orthorhombic La2MgPd4Si3 (lanthanum magnesium palladium silicide) in No. 57 by ML-r2SCAN → plasma frequency 3.14 eV